Estimated by a model fitted to DFT

Q: What does surrogate HSE06 give for interstitial Be adjacent to In at a site normally held by Si in β-Si3N4?
A: The binding energy (positive if they attract) (Fermi level at mid-gap) is 1.71 eV.

Q: What does ML-r2SCAN give for Au migration by the interstitial mechanism in CdTe in F-43m (zinc-blende, charge +3)?
A: The migration barrier is 0.89 eV.

Task: estimate the ML-predicted HSE06 result for Br substituting for C paired with an extra, interstitial F atom in 3C-SiC.
Answer: binding energy of the complex formed via Br_C(+3) + F_i(-1) → Br_C–F_i(+2) 1.9 eV

Q: What does surrogate HSE06 give for the nearest-neighbour configuration of substitutional C on the Ga site and a single Ge atom replacing Ga in zinc-blende GaP?
A: The binding energy for C_Ga(+1) + Ge_Ga(+1) → C_Ga–Ge_Ga(+2) is -0.27 eV.